Machine-learning estimates, not calculations

{"formula": "TiSe(101̄0) deposited on Ni₅Ge₃(110)", "xc": "ML-estimated r²SCAN+rVV10", "W_sep [J/m2]": 1.7}